# Neural-network predictions for possibly hypothetical materials (not first-principles results)

ML-r²SCAN predicts that Sr8LiAgAu2 [P2/m] has a plasma energy ħω_p of 2.35 eV.

ML-r²SCAN predicts that glassy W-Ge-Sb (27 at.% Ge and 27 at.% Sb, balance W) (remark: a learned potential made the glass) has a static dielectric constant of 20.9.

ML-r²SCAN+rVV10 predicts that ordered Cd0.5Hg0.5NiSe2 [R3] has a predicted bandgap energy of 0.13 eV.

ML-r²SCAN gives Li3Ag3Pt8 [R-3m] a plasma energy ħω_p of 4.65 eV.